These calculated values have been blurred a little, so none is exact.

This section concerns ZnO(0001) covered by YPt3 (remark: this method failed its lab check), whose hole barrier in approximate r2SCAN with HSE06 band edges is 1.92 eV.
Approximate r2SCAN+rVV10 with HSE06 band edges puts the hole barrier for 1L-SnO on a VS2 electrode (remark: this method failed a lab check: a barrier's change between two contacts, against spectra) at 1.1 eV.
For Fd-3m YRh2(100) on P-43m Cu3VS4(100) (remark: this method failed a lab check: a barrier's change between two metals on one substrate), the hole barrier at the approximate r2SCAN+rVV10 with HSE06 band edges level of theory is about 1.35 eV.
For a system consisting of Ni2Ga3 on AlGaAs2(001) (remark: this method failed its lab check), the approximate r2SCAN with HSE06 band edges hole barrier is about 1.1 eV.
[approximate r2SCAN with HSE06 band edges] The hole barrier for CdZnTe2(110) covered by Ni (remark: this method failed a lab check: a barrier's change between two contacts on one III–V crystal; this method failed a lab check: a barrier's change between two nitrides or other such compounds on Si or Ge) is about 0.31 eV.
In the approximate r2SCAN+rVV10 with HSE06 band edges description of Fe3O4(100) (Fd-3m) on a Ga2O3(100) (C2/m) substrate (remark: this method failed a lab check: a barrier's change between two metals on one substrate), the hole barrier is about 4.13 eV.
For Zr0.8Ga0.2O1.9/1L-MoS2 (remark: a learned potential made the glass; this method failed its lab check), approximate r2SCAN with hybrid band edges gives the hole barrier as 2.44 eV.
With the approximate r2SCAN+rVV10 with HSE06 band edges functional, the hole barrier for 1L-InSe on an As(0001) electrode (remark: this method failed a lab check: a barrier's change between two contacts, against spectra) works out to about 2.0 eV.
